Neural-network predictions for possibly hypothetical materials (not first-principles results)

compound & space group & functional & stiffness coefficient c12 [GPa] \\
\hline
Ti3Fe5Cu10Ru2 & No. 8 & ML-r2SCAN & 128 \\
Mo2ZrSi2 & No. 149 & ML-r2SCAN & 143 \\
Ni5HoO8 & No. 216 & ML-r²SCAN+U and HSE06 & 152 \\
Fe2Ag2MoW3O16 & No. 12 & ML-r²SCAN+U & 72 \\
CaFe2SiP & No. 107 & ML-r2SCAN & 59 \\
AgZn2GaTe4 & No. 121 & ML-r2SCAN & 41 \\
La2PtAuGa6 & No. 99 & ML-r2SCAN & 53 \\
Mg3Ge3PtAu4C & No. 216 & ML-r2SCAN & 98 \\
Sm2Mo2C3 & No. 12 & ML-r2SCAN & 105 \\
Hf5AuCr6 & No. 71 & ML-r2SCAN & 68 \\
Y2ZrSn6 & No. 38 & ML-r2SCAN & 50 \\
PtSc4S8 & C2 & ML-r2SCAN & 39 \\